A fitted model's guesses for real and hypothetical materials (not calculations)

Li2BaAsP [I4mm], at 300 K
functional: ML-DFT-r2SCAN
isotopically pure lattice thermal conductivity: 2.59 W/m·K

monoclinic Hg2BeS3 [Cc]
functional: ML-r²SCAN+rVV10
isotope-pure κ_ph at T = 300 K, averaged over directions (BTE, r2SCAN): 0.70 W/m·K

monoclinic AlSiAs [P2_1/c]
functional: ML-DFT-r2SCAN
isotope-pure κ_ph at T = 300 K, averaged over directions (BTE, r2SCAN): 37 W/m·K

monoclinic C21H16O3 [P2_1]
functional: ML-DFT-r2SCAN
isotope-pure κ_ph at T = 300 K, averaged over directions (BTE, r2SCAN): 1.32 W/m·K